formula  space group  system  functional  remark  result
interface of InAlN (18.75% In) with Mg0.375Cd0.0625Zn0.5625O, strained to Al0.5Ga0.5N (10−10)  -  -  ML-HSE06 + SOC  this method failed a lab check  valence-band edge of In0.1875Al0.8125N above that of Mg0.375Cd0.0625Zn0.5625O -0.11 eV
Fr2MnBr6  Fm-3m, no. 225  -  ML-r²SCAN+U+rVV10  -  CBM effective mass 1.26 m0
Sr4SbAsO  I4mm  interstitial Na, in the growth that favours it most  ML-r²SCAN+rVV10 with HSE06 band edges  further charges may be stable  formation energy with the Fermi level at midgap 0.52 eV
BaCa3Sn3  R-3m, no. 166  -  ML-r2SCAN meta-GGA  -  predicted energy gap 0.00 eV
Si/Ti2Ta2O9 interface  -  -  ML-r²SCAN with hybrid band edges  a learned potential made the glass; this method failed a lab check  conduction-band edge of Ti2Ta2O9 above that of Si 0.34 eV
Sr(111) on LiYF4(101) (scheelite structure)  -  -  ML-r²SCAN+rVV10 with HSE06 band edges  -  n-type Schottky barrier 1.97 eV
W4AlC3  P6_3/mmc, no. 194  (0001) surface plane  ML-r2SCAN meta-GGA  -  r²SCAN adsorption energy of N -1.79 eV
BaAg4Sb2  R-3m, no. 166  Ag_Sb + Sb_Ag antisite pair, charge: 0  ML-r2SCAN meta-GGA  -  total energy change on exchanging the positions of two nearby atoms 1.53 eV
Sr4RhZn3  Pmm2  (112) surface  ML-r2SCAN meta-GGA  -  surface energy γ 0.57 J/m²
amorphous SiO2/HfO2 with an oxide layer of 50% V and 50% Sr, at 10.9×10¹⁴ cations/cm²  -  -  ML-r2SCAN meta-GGA  a learned potential made the glass; this method failed a lab check; the HfO2 is largely crystalline  threshold voltage shift ΔV_th -0.637 V
MoCrMn4  F-43m, no. 216  -  ML-r2SCAN meta-GGA  -  predicted energy gap 0.00 eV
RhO2 on AlGaSb2(001)  -  -  ML-r²SCAN with HSE06 band edges  this method failed a lab check  n-type Schottky barrier 0.90 eV
BaRhCd  Pnma, no. 62  -  ML-r2SCAN meta-GGA  -  resistivity ρ at 300 K 48 micro-ohm cm
MoGe5  Cmmm, no. 65  -  ML-r2SCAN meta-GGA  -  bulk modulus B_0 101 GPa
CoPt(101) on top of SrAl4O7(100)  -  -  ML-r²SCAN+rVV10 with HSE06 band edges  this method failed a lab check  n-type Schottky barrier 2.33 eV
a-Lu0.59Nb0.36Ta0.05O1.91  -  -  ML-r²SCAN+rVV10  a learned potential made the glass  per-atom formation energy -3.41 eV atom⁻¹